Estimates, from a fitted model

# ML-estimated work function Φ [electron-volts]; ML-estimated Debye temperature [K]
NaBi(ZrSe3)2 is 4.8 200
SnSe0.46O1.54 is 5.4 350
Pt0.97Au0.03 is 5.8 240
I-43m Pr6Si6P17 is 4.3 350
CSnI3N2F5 is 5.4 130
AuFe2As2 is 4.7 250
La0.6Ca0.4B6 is 2.7 860
K0.8Ag0.2 is 2.3 110